melt-quenched amorphous 43.9B$_{2}$O$_{3}$-56.1HfO$_{2}$ (mol%)
functional: ML-r2SCAN+rVV10
remark: a learned potential made the glass
density (d): 5.3 g/cm3

melt-quenched amorphous 67.8HfO$_{2}$-14.9Nb$_{2}$O$_{5}$-17.2TiO$_{2}$ (mol%)
functional: ML-r2SCAN+rVV10
remark: a learned potential made the glass
density (d): 7.3 g/cm3

melt-quenched amorphous As$_{12}$Sc$_{11}$Te$_{49}$Se$_{28}$
functional: ML-r2SCAN+rVV10
remark: a learned potential made the glass
density (d): 5.1 g/cm3

melt-quenched amorphous 52HfO$_{2}$-28BaO-20SiO$_{2}$ (mol%)
functional: ML-r2SCAN+rVV10
remark: a learned potential made the glass
density (d): 6.6 g/cm3

melt-quenched amorphous 73.9Ta$_{2}$O$_{5}$-26.1PbO (mol%)
functional: ML-r2SCAN+rVV10
remark: a learned potential made the glass
density (d): 7.7 g/cm3

amorphous P44B47W9
functional: ML-r2SCAN meta-GGA
remark: a learned potential made the glass
density (d): 5.4 g/cm3

a-Co$_{85}$Y$_{15}$
functional: ML-r2SCAN meta-GGA
remark: a learned potential made the glass
density (d): 7.7 g/cm3

melt-quenched amorphous 56Ga$_{2}$O$_{3}$-25Nb$_{2}$O$_{5}$-19B$_{2}$O$_{3}$ (mol%)
functional: ML-r2SCAN+rVV10
remark: a learned potential made the glass
density (d): 4.4 g/cm3

amorphous La50Al50 oxynitride with 40% N
functional: ML-r2SCAN+rVV10
remark: a learned potential made the glass
density (d): 5.1 g/cm3

melt-quenched amorphous Sb$_{45}$In$_{18}$Te$_{37}$
functional: ML-r2SCAN+rVV10
remark: a learned potential made the glass
density (d): 6.1 g/cm3

a-Fe$_{62}$B$_{19}$Hf$_{11}$Co$_{8}$
functional: ML-r2SCAN meta-GGA
remark: a learned potential made the glass
density (d): 8.8 g/cm3

melt-quenched amorphous Ge$_{9}$Te$_{69}$S$_{22}$
functional: ML-r2SCAN+rVV10
remark: a learned potential made the glass
density (d): 5.0 g/cm3